# Machine-learning estimates for possibly hypothetical materials

| Crystal | Space group | Theory | Predicted electronic band gap [eV] |
|---|---|---|---|
| LiHfPtAl | F-43m | ML-DFT (r2SCAN) | 1.52 |
| YFe2Co3Bi6O18 | Pm | ML-DFT (r2SCAN) | 1.07 |